Estimates, from a fitted model

For each compound: ML-estimated band gap [eV]; ML-estimated thermal conductivity κ [W/(m K)]
Re3WO11.25Se0.75 = 1.6 3.29
CaCu2W2O9 = 2.4 2.12
PrDy2BrO4 = 4.7 2.51
KP15 = 1.6 4.20
K10Zn4Si4S17 = 3.9 1.05
Cd0.3Ca0.7O = 4.1 6.0
YZnAs0.95P0.05O = 1.9 2.87
CuSi0.95Ge0.05H2O4 = 3.9 4.00
Ni3(AsS4)2 (P2_1/c) = 1.2 2.83
O13Ru2Ta4 = 1.3 5.6
P0.9As0.1 = 0.39 9.0
Rb3Sb2AsS11 = 2.2 0.75
Na0.26Li1.74O = 6.4 6.6
LiYCO3F2 = 6.8 2.87
Na2Zr0.95P0.05TeS6 = 2.0 1.15
SSbCl (Pnma) = 2.3 1.28